{"compound": "Pd5In3 on an AlGaN2(0001) substrate", "method": "ML-r²SCAN with HSE06 band edges", "remark": "this method failed a lab check", "Schottky barrier to the conduction band [eV]": 1.78}
{"compound": "BaY2Sn6", "space_group": "P4/mmm", "method": "ML-r²SCAN", "ħω_p [eV]": 4.78}
{"compound": "In2(TeO3)3", "space_group": "Pnma", "system": "(100) surface", "method": "ML-RPBE", "N adsorption energy (RPBE) [eV]": 2.64}
{"compound": "NaI(100) (Fm-3m) with a Na3P(0001) (P6_3/mmc) overlayer", "method": "ML-r²SCAN+rVV10 with HSE06 band edges", "valence band offset ΔE_v (positive if lower in NaI) [eV]": 2.56}
{"compound": "Ba0.5Sr0.5Hf0.25Sn0.75O3–BaxPb1−xHfO3 (x = 0.5) heterointerface grown on SrTiO3(001)", "method": "an ML model of a dielectric-dependent hybrid + spin-orbit coupling", "remark": "this method failed a lab check", "conduction band offset ΔE_c (positive if lower in Ba0.5Sr0.5Hf0.25Sn0.75O3) [eV]": -0.29}
{"compound": "SrBeO2", "space_group": "Cmcm", "method": "ML-r²SCAN", "estimated band gap E_g [eV]": 4.45}
{"compound": "Al4SnO8", "space_group": "P-1", "method": "ML-r²SCAN", "remark": "without LO-TO splitting", "highest-frequency Γ mode without LO–TO splitting [1/cm]": 881}
{"compound": "Pd3Sc2S6", "space_group": "Im-3m", "method": "ML-r²SCAN", "static dielectric constant": 18.5}
{"compound": "Al(110) (Fm-3m) contact to Sr2PdO3(001) (Immm)", "method": "ML-r²SCAN+rVV10 with HSE06 band edges", "remark": "this method failed a lab check", "Schottky barrier to the conduction band [eV]": 0.38}
{"compound": "Sr12Zn5Sn5", "space_group": "Immm", "method": "ML-r²SCAN", "formation energy from the elements [eV/atom]": -0.51}
{"compound": "InP/Hg0.3125Cd0.0625Mg0.625S on GaAs(110)", "method": "ML-HSE06 + spin-orbit coupling", "remark": "this method failed a lab check", "conduction band offset ΔE_c (positive if lower in InP) [eV]": -0.16}
{"compound": "GaAs–AlxGa1−xAs (x = 0.75) heterointerface grown on Si0.75Ge0.25(001)", "method": "ML-HSE06 + spin-orbit coupling", "remark": "this method failed a lab check", "conduction band offset ΔE_c (positive if lower in GaAs) [eV]": -0.01}